Output of a DFT surrogate for possibly hypothetical materials.

ML-DFT (r2SCAN) predicts that In$_{2}$PtNiSr [P4/nmm, #129] has an elastic stiffness constant C$_{66}$ of 19.3 GPa.

ML-r2SCAN+rVV10 gives a film of Bi$_{2}$Te$_{3}$(0001) on CaMg$_{2}$Bi$_{2}$(10$\bar{1}$1) an interfacial dipole of 0.42 eV.

ML-DFT (r2SCAN) predicts that GaAgPt$_{2}$ [P4/mmm, #123] has an elastic stiffness constant C$_{13}$ of 155 GPa.

ML-DFT (r2SCAN) gives Al5Ga10Cu8Ni4 [I4/mmm] an intensity reflection coefficient at 450 nm of 60.1 %.

ML-DFT (r2SCAN) gives GaSbS$_{2}$ [P3m1, #156] a maximum e$_{31}$,f of a clamped film of 0.64 C/m².

ML-DFT (r2SCAN) gives Y3Ta6Ge2Mo3Rh2 [P-4m2] a DOS(E$_{F}$) (with SOC) of 0.570 per eV per atom.

ML-DFT (r2SCAN) gives AlIn$_{5}$ [P2$_{1}$/m, #11] a L* of 96.1.

ML-DFT (r2SCAN) gives Mg9ScAl8Cu8 [Pbam] an intensity reflection coefficient at 550 nm of 68.1 %.

ML-DFT (r2SCAN) gives LiTa6O15 [Pmc21] a ρ$_{0}$ × λ of 98 ×10⁻¹⁶ Ω m².

ML-DFT (PBEsol) predicts that Sr3ZnO [I4mm] has a Young's modulus of 43.1 GPa.

ML-r2SCAN shifted to the HSE06 gap gives Hg$_{2}$Mg$_{2}$NaAs$_{3}$ [R$\bar{3}$m, #166] a n (E ∥ c, λ = 589 nm) of 3.60.

ML-DFT (r2SCAN) gives CuRhZrY [F$\bar{4}$3m, #216] a density ρ of 7.64 g/cm3.

ML-r2SCAN+rVV10 gives La$_{2}$RaS$_{2}$Se$_{2}$ [Cccm, #66] (temp. 300 K) a κ$_{lat}$ (grain size 100 nm) of 1.71 W m⁻¹ K⁻¹.

ML-HSE06 + SOC predicts that the junction between CdMgSe (Cd fraction 0.3125) and Zn$_{0.1875}$Cd$_{0.3125}$Mg$_{0.5}$Se on a (001) MgS$_{0.3125}$Se$_{0.6875}$ substrate has a predicted energy gap of Cd$_{0.3125}$Mg$_{0.6875}$Se of 2.65 eV.

ML-DFT (r2SCAN) gives cesium oxotetrafluorovanadate(V) [Pnma, #62] a Pugh's ratio B/G of 2.14.

ML-DFT (r2SCAN) gives ordered Zr$_{0.5}$Ti$_{0.5}$Nb$_{2}$ [P2/m, #10] a ρ$_{0}$ × λ of 7.9 ×10⁻¹⁶ Ω m².

ML-DFT (r2SCAN) gives Sc4TaMnFeAu [P3m1] a largest local spin moment inside an integration sphere of 3.41 μB.

ML-r2SCAN+rVV10 gives HgLi$_{3}$AsSe [R$\bar{3}$m, #166] an E$_{coh}$ per atom of 2.69 eV per atom.

ML-HSE06 + SOC gives the junction between MgSe and InAlAs (In fraction 0.5) on a (001) GaSb substrate a predicted energy gap of In$_{0.5}$Al$_{0.5}$As of 1.02 eV.

ML-DFT (r2SCAN) predicts that PtZn$_{4}$W [F$\bar{4}$3m, #216] has an ε$_{2}$^inter(0.75 eV) of 31.6.

ML-DFT (r2SCAN) predicts that Y$_{5}$La$_{6}$Ca [C2/m, #12] has a vibrational Helmholtz energy A$_{vib}$ at 298 K of -71 meV per atom.

ML-DFT (r2SCAN) predicts that Ga$_{3}$ZnZr$_{2}$ [Cm, #8] has an elastic stiffness constant C$_{12}$ of 84 GPa.

ML-DFT (r2SCAN) gives CdGa2O4 [C2/c] an elastic stiffness constant C$_{33}$ of 250 GPa.

ML-DFT (r2SCAN) gives RhFe$_{6}$P$_{4}$ [P$\bar{6}$m2, #187] a Fermi velocity v$_{F}$ (rms) of 1.59 ×10⁵ m/s.